Neural-network predictions for materials that may not exist (not calculations)

1. YAgGa₃ (space group #5): ML-DFT-r2SCAN plasmonic quality −ε1/ε2 at 633 nm 0.03
2. LaMn₃Zn₃Ni₆ (space group #71): ML-DFT-r2SCAN plasmonic quality −ε1/ε2 at 633 nm 0.24
3. CaTi₃In₂ (space group #164): ML-DFT-r2SCAN plasmonic quality −ε1/ε2 at 633 nm 0.05
4. AlHf₃S₆ (space group #141): ML-DFT-r2SCAN plasmonic quality −ε1/ε2 at 633 nm 0.01
5. Ni₄RuSn (space group #12): ML-DFT-r2SCAN plasmonic quality −ε1/ε2 at 633 nm 0.31
6. LaPt₂Cr₂ (space group #11): ML-DFT-r2SCAN plasmonic quality −ε1/ε2 at 633 nm 0.05
7. SrPdAu₂As (space group #44): ML-DFT-r2SCAN plasmonic quality −ε1/ε2 at 633 nm 0.08
8. Sc₄YSi₂ (space group #166): ML-DFT-r2SCAN plasmonic quality −ε1/ε2 at 633 nm 0.02